Task: estimate the ML-DFT (r2SCAN) result for tetragonal AlIn₃CuIr₂₄Pt₃ in No. 107.
Answer: states at the Fermi level 0.8 per eV per atom

Task: estimate the ML-DFT (r2SCAN) result for tetragonal La₂Pd₄ZnTa₃ in No. 115.
Answer: states at the Fermi level 0.8 per eV per atom

Q: What does ML-DFT (r2SCAN) give for orthorhombic ScLaAg₃ in No. 63?
A: The states at the Fermi level is 0.8 per eV per atom.

Task: estimate the ML-DFT (r2SCAN) result for monoclinic In₁₁Y₁₆ in No. 8.
Answer: states at the Fermi level 0.53 per eV per atom

Task: estimate the ML-DFT (r2SCAN) result for monoclinic CaLa₈Au₄ in No. 12.
Answer: states at the Fermi level 1.0 per eV per atom

Task: estimate the ML-DFT (r2SCAN) result for tetragonal LaNb₂Zr₄ in No. 139.
Answer: states at the Fermi level 1.4 per eV per atom

Task: estimate the ML-DFT (r2SCAN) result for tetragonal Rh₉PdZn₂ in No. 123.
Answer: states at the Fermi level 1.1 per eV per atom

Task: estimate the ML-DFT (r2SCAN) result for trigonal C₁₀Ga₆N in No. 162.
Answer: states at the Fermi level 0.10 per eV per atom

Task: estimate the ML-DFT (r2SCAN) result for ZnAg2Sn8 in P-1.
Answer: states at the Fermi level 0.39 per eV per atom

Q: What does ML-DFT (r2SCAN) give for orthorhombic PdSn₅ in No. 65?
A: The states at the Fermi level is 0.45 per eV per atom.

Q: What does ML-DFT (r2SCAN) give for tetragonal Pt₂InAl in No. 123?
A: The states at the Fermi level is 0.26 per eV per atom.

Q: What does ML-DFT (r2SCAN) give for YPtSi in I41md?
A: The states at the Fermi level is 0.51 per eV per atom.

Task: estimate the ML-DFT (r2SCAN) result for tetragonal AgGa₈ in No. 139.
Answer: states at the Fermi level 0.35 per eV per atom

Q: What does ML-DFT (r2SCAN) give for hexagonal Sn₇Co₃ in No. 186?
A: The states at the Fermi level is 0.36 per eV per atom.

Task: estimate the ML-DFT (r2SCAN) result for Ca7Hf3Mn8Ni6Sn9 in I-4.
Answer: states at the Fermi level 0.36 per eV per atom

Q: What does ML-DFT (r2SCAN) give for orthorhombic SrAl(PO₄)₂ in No. 58?
A: The states at the Fermi level is 0.28 per eV per atom.